Estimates from a network trained on simulations for possibly hypothetical materials:

With ML-RPBE, we obtain for the intermetallic ReMo2 (40-1) surface (C2/m) a vacuum work function of 4.26 eV.

With ML-r²SCAN+rVV10, we obtain for Al12Si82As6 glass (remark: a learned potential made the glass) a Young's modulus (Y) of 96 GPa.

With ML-r2SCAN, we obtain for the a-SiO2/a-HfO2 interface with Ti–Te oxide interlayer (cation ratio 75:25) (remark: a learned potential made the glass; this method failed a lab check; the HfO2 is largely crystalline) a V_th shift of -0.370 V.

With ML-r²SCAN+rVV10 with HSE06 band edges, we obtain for the Pr2O2Se(01-11) (P-3m1)/BaMg2P2(10-11) (P-3m1) interface (remark: 4f levels left out) a VBO (Pr2O2Se − BaMg2P2) of -0.92 eV.